# Estimates from a network trained on simulations for known or invented materials

Calculations on single-layer HfSe2/1T-TaSe2 with ML-r²SCAN+rVV10 with HSE06 band edges (remark: this method failed a lab check) yield an electron barrier of 0.3 eV.
Calculations on single-layer h-BN/Pt(111) with ML-r²SCAN+rVV10 with HSE06 band edges (remark: this method failed a lab check) yield an electron barrier of 3.9 eV.
Calculations on single-layer WSSe (Se side down)/HfTe2 with ML-r²SCAN+rVV10 with HSE06 band edges (remark: this method failed a lab check) yield an electron barrier of 1.5 eV.
With ML-r²SCAN+rVV10 with HSE06 band edges, we obtain for single-layer Bi2Te3/As(0001) (remark: this method failed a lab check) an electron barrier of -0.6 eV.
With ML-r²SCAN+rVV10 with HSE06 band edges, we obtain for single-layer antimonene/Ca2N (remark: this method failed a lab check) an electron barrier of 0.6 eV.
Calculations on single-layer MoSSe (S side down)/Ru(0001) with ML-r²SCAN+rVV10 with HSE06 band edges (remark: this method failed a lab check) yield an electron barrier of 0.6 eV.
Calculations on single-layer PtSe2/NbS2 with ML-r²SCAN+rVV10 with HSE06 band edges (remark: this method failed a lab check) yield an electron barrier of 1.6 eV.
With ML-r²SCAN+rVV10 with HSE06 band edges, we obtain for single-layer BiOI/Cd(10-10) (remark: this method failed a lab check) an electron barrier of -0.4 eV.
Calculations on single-layer InSe/NbN(100) with ML-r²SCAN+rVV10 with HSE06 band edges (remark: this method failed a lab check) yield an electron barrier of 0.3 eV.
With ML-r²SCAN+rVV10 with HSE06 band edges, we obtain for single-layer Sb2Te3/NiTe2 (remark: this method failed a lab check) an electron barrier of 0.0 eV.
With ML-r²SCAN+rVV10 with HSE06 band edges, we obtain for single-layer ZrS3/VSe2 (remark: this method failed a lab check) an electron barrier of 0.5 eV.
Calculations on single-layer Bi2Se3/Sb(0001) with ML-r²SCAN+rVV10 with HSE06 band edges (remark: this method failed a lab check) yield an electron barrier of -0.7 eV.
With ML-r²SCAN+rVV10 with HSE06 band edges, we obtain for monolayer HfS2 on Au(111) (remark: this method failed a lab check) an electron barrier of 0.3 eV.
With ML-r²SCAN+rVV10 with HSE06 band edges, we obtain for single-layer Sb2Te3/Mg(0001) (remark: this method failed a lab check) an electron barrier of -0.4 eV.
Calculations on single-layer PtTe2/Cd(10-10) with ML-r²SCAN+rVV10 with HSE06 band edges (remark: this method failed a lab check) yield an electron barrier of 0.7 eV.
With ML-r²SCAN+rVV10 with HSE06 band edges, we obtain for monolayer WSSe (Se side down) on Co(10-10) (remark: this method failed a lab check) an electron barrier of 0.9 eV.
With ML-r²SCAN+rVV10 with HSE06 band edges, we obtain for single-layer GaS/Zr(0001) (remark: this method failed a lab check) an electron barrier of 1.7 eV.
With ML-r²SCAN+rVV10 with HSE06 band edges, we obtain for single-layer ZrSe2/1T-TaSe2 (remark: this method failed a lab check) an electron barrier of 0.3 eV.
With ML-r²SCAN+rVV10 with HSE06 band edges, we obtain for monolayer HfSe2 on Tl(10-10) (remark: this method failed a lab check) an electron barrier of 0.2 eV.
With ML-r²SCAN+rVV10 with HSE06 band edges, we obtain for monolayer PdS2 on RuO2(110) (remark: this method failed a lab check) an electron barrier of 1.2 eV.
Calculations on single-layer PtSe2/TiN(100) with ML-r²SCAN+rVV10 with HSE06 band edges (remark: this method failed a lab check) yield an electron barrier of 0.5 eV.
Calculations on single-layer Bi2Te3/Sn(100) with ML-r²SCAN+rVV10 with HSE06 band edges (remark: this method failed a lab check) yield an electron barrier of -0.6 eV.
Calculations on single-layer GeS/CoSi2(110) with ML-r²SCAN+rVV10 with HSE06 band edges (remark: this method failed a lab check) yield an electron barrier of 1.2 eV.
With ML-r²SCAN+rVV10 with HSE06 band edges, we obtain for single-layer SnSe/RhTe2 (remark: this method failed a lab check) an electron barrier of 1.3 eV.